# Predictions of a model fitted to DFT for materials that may not exist (not calculations)

Task: estimate the ML-r2SCAN with HSE06 band edges result for O_F in orthorhombic SrSF [Cmce, #64] (at the chemical potential limit most favorable to the defect) (remark: further charges may be stable).
Answer: defect formation energy E^f for a mid-gap Fermi level 0.0 eV

Q: What does ML-r2SCAN with HSE06 band edges give for Si_V in monoclinic BaV₂TeO₈ [P2₁/c, #14] (at the chemical potential limit most favorable to the defect) (remark: further charges may be stable)?
A: The defect formation energy E^f for a mid-gap Fermi level is 0.9 eV.

Task: estimate the ML-r2SCAN+rVV10 with HSE06 band edges result for interstitial La in La2BeSe4 [Fd-3m] (in the growth that favours it most) (remark: further charges may be stable).
Answer: defect formation energy E^f for a mid-gap Fermi level -0.3 eV

Task: estimate the ML-r2SCAN with HSE06 band edges result for Ho_Ca in orthorhombic Ca₂BiO₂(AsO₄) [Cmc2₁, #36] (at the chemical potential limit most favorable to the defect) (remark: further charges may be stable).
Answer: defect formation energy E^f for a mid-gap Fermi level 0.4 eV

Q: What does ML-r2SCAN with HSE06 band edges give for v_Y in rhombohedral Rb₄YNp₃S₈ [R3̄m, #166] (at the chemical potential limit most favorable to the defect) (remark: further charges may be stable)?
A: The defect formation energy E^f for a mid-gap Fermi level is 1.6 eV.

Q: What does ML-r2SCAN with HSE06 band edges give for S_Cs in monoclinic CsPaOS₂ [P2₁/m, #11] (at the chemical potential limit most favorable to the defect) (remark: further charges may be stable)?
A: The defect formation energy E^f for a mid-gap Fermi level is 1.4 eV.

Task: estimate the ML model of the study of a defect (r2SCAN, against HSE06's band edges) result for Hᵢ in orthorhombic CsSi₂₇Sb₃ [Pmma, #51] (remark: further charges may be stable).
Answer: E_form (mid-gap Fermi level, growth conditions favoring the defect) 1.4 eV

Task: estimate the ML-r2SCAN with HSE06 band edges result for Ba_Sn in rhombohedral BaSn₂O₅ [R3̄m, #166] (at the chemical potential limit most favorable to the defect) (remark: further charges may be stable).
Answer: defect formation energy E^f for a mid-gap Fermi level 5.2 eV

Task: estimate the ML-r2SCAN+rVV10 with HSE06 band edges result for Sr on Be's site in Hg4BeSe5 [I-4] (in the growth that favours it most) (remark: further charges may be stable).
Answer: defect formation energy E^f for a mid-gap Fermi level 1.3 eV

Q: What does ML-r2SCAN with HSE06 band edges give for Siᵢ in triclinic YCa₂Si₃O₈(OH) [P1̄, #2] (at the chemical potential limit most favorable to the defect) (remark: further charges may be stable)?
A: The defect formation energy E^f for a mid-gap Fermi level is 6.0 eV.

Q: What does ML-r2SCAN with HSE06 band edges give for N_O in monoclinic Zn₂V₂O₇ [C2/c, #15] (at the chemical potential limit most favorable to the defect) (remark: further charges may be stable)?
A: The defect formation energy E^f for a mid-gap Fermi level is 3.5 eV.

Task: estimate the ML model of the study of a defect (r2SCAN+rVV10, against HSE06's band edges) result for Ge on As's site in As8S9 [P2/c] (remark: further charges may be stable).
Answer: E_form (mid-gap Fermi level, growth conditions favoring the defect) 0.9 eV